ML estimates

an ML model of a dielectric-dependent hybrid with spin–orbit coupling gives the junction between β-Ga₂O₃ and β-Al₁.₂₅In₀.₅Ga₀.₂₅O₃ on β-In₀.₂₅Ga₁.₇₅O₃(010) (remark: this method failed a lab check) an electron barrier from the first layer into the second of 0.47 eV. ML-r²SCAN gives tetragonal Ag₄FeTl₁₀Al₄Pu (I4/mmm, No. 139) an estimated band gap of 0.00 eV. ML-r²SCAN predicts that amorphous 92.5TiO₂–7.5Bi₂O₃ (mol%) (remark: a learned potential made the glass) has a static dielectric constant of 33.2. ML-RPBE gives a (0001)-oriented surface of hexagonal Th₃P₂As (P6₃/mmc, No. 194) an adsorption energy of S by RPBE of -3.07 eV.